Approximate values from a learned model for possibly hypothetical materials (not first-principles results):

MgIn4As4Se in I-42m
functional: ML-r²SCAN+rVV10
bulk elastic modulus: 57 GPa

SrVRuAs₂ in P1̄, triclinic
functional: ML-DFT-r2SCAN
bulk elastic modulus: 72 GPa

SrCo₃SeS₃O₁₂ in Pnma, orthorhombic
functional: ML-DFT-r2SCAN
bulk elastic modulus: 78 GPa

ScPtAg₂ in I4/mmm, tetragonal
functional: ML-DFT-r2SCAN
bulk elastic modulus: 133 GPa

HfScSi₃Se in Cmcm, orthorhombic
functional: ML-DFT-r2SCAN
bulk elastic modulus: 93 GPa

PdZn₂ in C2/m, monoclinic
functional: ML-DFT-r2SCAN
bulk elastic modulus: 136 GPa

Ba₄NSn₈ in Pmm2, orthorhombic
functional: ML-DFT-r2SCAN
bulk elastic modulus: 33.8 GPa

SrMg5Si3 in Cmcm
functional: ML-DFT-r2SCAN
bulk elastic modulus: 50.7 GPa

In₄SnTe₄ in I4̄3m, cubic
functional: ML-r²SCAN+rVV10
bulk elastic modulus: 23.8 GPa

YCoPd in P4₂/mmc, tetragonal
functional: ML-DFT-r2SCAN
bulk elastic modulus: 110 GPa

CuHgZn₁₄ in P6̄m2, hexagonal
functional: ML-r²SCAN+rVV10
bulk elastic modulus: 97 GPa

Y4BSe3 in R-3m
functional: ML-r²SCAN+rVV10
bulk elastic modulus: 81 GPa

Na₂Zr₂₁N₁₄O₂₃ in Cmc2₁, orthorhombic
functional: ML-DFT-r2SCAN
bulk elastic modulus: 130 GPa

La5SIn2 in Pbam
functional: ML-DFT-r2SCAN
bulk elastic modulus: 45.2 GPa

Ti₅Au₂Si₂ in Cmce, orthorhombic
functional: ML-DFT-r2SCAN
bulk elastic modulus: 141 GPa

La19Ni2Sn9I2Cl3 in P4/nmm
functional: ML-DFT-r2SCAN
bulk elastic modulus: 49.4 GPa

Zr₂Cr in I4/mcm, tetragonal
functional: ML-DFT-r2SCAN
bulk elastic modulus: 87 GPa

IrW7Au4S18 in Cmc21
functional: ML-r²SCAN+rVV10
bulk elastic modulus: 62 GPa

Rh₃IrO₆ in R3, rhombohedral
functional: ML-DFT-r2SCAN
bulk elastic modulus: 265 GPa

Sc₃InC₃ in Cmcm, orthorhombic
functional: ML-DFT-PBEsol
bulk elastic modulus: 121 GPa

Ba₅Ti₅Mo₃O₂₂ in C2/c, monoclinic
functional: ML-DFT-r2SCAN
bulk elastic modulus: 179 GPa

Zn₃Ga₃Fe₄₂Ir₁₀W₆ in Cmmm, orthorhombic
functional: ML-DFT-r2SCAN
bulk elastic modulus: 202 GPa

CsAuUTe₃ in I4/m, tetragonal
functional: ML-DFT-r2SCAN
bulk elastic modulus: 24.1 GPa

B23H28NO3Ta in Pmn21
functional: ML-r²SCAN+rVV10
bulk elastic modulus: 14.6 GPa